Surrogate-model predictions for real and hypothetical materials (not first-principles results).

formula, space group, functional, small-sphere absorption in water over the 400–700 nm range [μm²/μm³]
BaFeAl2, #63, ML-DFT-r2SCAN, 20.0